Estimates for ideal, clean interfaces

According to estimated r²SCAN+rVV10, nickel arsenide (10-11) [P6₃/mmc] grown on Cu₂MgSiS₄(110) [Pmn2₁] (remark: this method failed a lab check: work of separation) has a work of separation of 0.82 J/m².
According to estimated r²SCAN+rVV10, Nb₅Te₄(110) [I4/m] grown on Ag₃Sn(001) [Pmmn] has a work of separation of 0.85 J/m².
At the estimated r²SCAN+rVV10 level, Cu(111) on RhSi(110) (FeSi structure) (remark: this method has passed no lab check, and failed one on pairs that react) shows a work of separation of 3.09 J/m².
At the estimated r²SCAN+rVV10 level, M′-fergusonite-structured yttrium tantalate (010) with a cadmium(0001) overlayer (remark: this method failed a lab check: a work of adhesion's change between two substrates) shows a work of separation of 0.5 J/m².
According to estimated r²SCAN+rVV10, AuZn(111) [Pm-3m] grown on copper(I) bromide (110) [F-43m] (remark: this method failed a lab check: work of separation) has a work of separation of 0.84 J/m².
At the estimated r²SCAN+rVV10 level, SrNiF₆(11-20) [R-3m] grown on strontium sulfide (100) [Fm-3m] shows a work of separation of 1.06 J/m².
At the estimated r²SCAN+rVV10 level, Ir(001) on Sn-ended CaSnO3(010) (orthorhombic perovskite structure) (remark: this method failed a lab check: a work of adhesion's change between two substrates) shows a work of separation of 2.59 J/m².
At the estimated r²SCAN+rVV10 level, NbGa₃(112) [I4/mmm] grown on scandium monosilicide (111) [Cmcm] shows a work of separation of 2.45 J/m².
According to estimated r²SCAN+rVV10, rhodium(100) [Fm-3m] grown on NaInSe₂(10-14) [R-3m] (remark: this method failed a lab check: work of separation) has a work of separation of 2.03 J/m².
According to estimated r²SCAN+rVV10, CuAl2-structured ditantalum boride (101) with an AgMg(110) overlayer (remark: this method has passed no lab check, and failed one on pairs that react) has a work of separation of 2.8 J/m².
According to estimated r²SCAN+rVV10, Pm-3m TmTl(110) on Fd-3m LiZn(110) has a work of separation of 1.72 J/m².
At the estimated r²SCAN+rVV10 level, Pd₄Se(100) [P-42₁c] grown on LaRu₂(100) [Fd-3m] shows a work of separation of 3.86 J/m².